Rough figures, taken from calculations and perturbed at random

SiC (space group P63mc), +3 state of diffusing B interstitials, 4H by approximate HSE06 => activation energy for migration (within the (0 0 1) plane) 1.58 eV
rutile TiO2, interstitial K atoms in the +1 charge state by approximate HSE06 => long-range migration barrier (along [0 0 1]) 0.88 eV
rutile SnO2, Ca interstitial with charge +2 by approximate r2SCAN => diffusion barrier (along [0 0 1]) 0.08 eV
ZnTe (space group F-43m), interstitial Pt, q = 0, zinc-blende by approximate r2SCAN => migration enthalpy (in all three dimensions) 0.18 eV
β-Si3N4, La interstitial in the +3 charge state by approximate HSE06 => hopping barrier for long-range diffusion (along [0 0 1]) 0.12 eV
ZnO (space group P63mc), Al interstitial carrying total charge +3, wurtzite by approximate r2SCAN (remark: In r2SCAN a form with the displaced host atom further from the guest, or the host further rearranged, lies up to 0.3 eV below the lowest compact form) => activation energy for migration (within the (0 0 1) plane) 2.1 eV
Y2O3 (space group Ia-3), P atom at an interstitial site carrying total charge -1, bixbyite by approximate r2SCAN => hopping barrier for long-range diffusion (in all three dimensions) 1.13 eV
GeO2 (space group P3121), interstitially diffusing Ni carrying total charge +1, α-quartz, unpaired electrons: 1 by approximate r2SCAN => activation energy for migration (along [0 0 1]) 0.02 eV
Rh, Ni_Rh-V_Rh pair, fcc by approximate r2SCAN => migration energy (in all three dimensions) 1.76 eV
SiGe (space group F-43m), migration of interstitial Ag, ordered zinc-blende, charge +1 by approximate r2SCAN => migration barrier (in all three dimensions) 0.52 eV
BN (space group F-43m), interstitial manganese diffusion, zinc-blende, charge +2, unpaired electrons: 1 by approximate r2SCAN (remark: If the spin changes on the way, to 3 unpaired electrons, the barrier in r2SCAN could be as low as 2.72 eV; If the spin changes on the way, to 3 unpaired electrons, the barrier in HSE06 could be as low as 2.59 eV) => migration barrier (in all three dimensions) 2.55 eV
MoS2 (space group P63/mmc), interstitial Ga atom [+1], bulk 2H by approximate HSE06 (remark: r2SCAN's barrier changed by -0.12 eV from the smaller supercell to the larger, so it may not be converged in the cell's size) => activation energy for migration (within the (0 0 1) plane) 1.08 eV
InP (space group F-43m), -1 state of As on the P site paired with a P vacancy, zinc-blende by approximate r2SCAN => migration enthalpy (in all three dimensions) 2.3 eV
Ga2O3, N_O bound to a nearest-neighbour O vacancy, q = -1, β-phase by approximate r2SCAN => diffusion barrier (along [0 1 0]) 3.86 eV
GaAs (space group F-43m), Zn migration by the interstitial mechanism, zinc-blende, charge 0 by approximate r2SCAN => activation energy for migration (in all three dimensions) 1.73 eV
AlN (space group P63mc), As_i, q = -1, wurtzite by approximate r2SCAN => migration energy (in all three dimensions) 1.85 eV